Rough figures, taken from calculations and perturbed at random

Calculations on the complex formed by an Al substitutional on Hf and an Y substitutional on Hf (Al_Hf–Y_Hf) in HfO₂ (Pca2₁, #29) with approximate HSE yield a binding energy (positive if they attract) (Fermi level at the conduction band's bottom) of -0.21 eV. With approximate HSE, we obtain for the complex formed by a C substitutional on O and a Ca substitutional on Ga (C_O–Ca_Ga) in monoclinic Ga₂O₃ a binding energy (positive if they attract) (C_O(-1) + Ca_Ga(-1) → C_O–Ca_Ga(-2)) of -1.14 eV.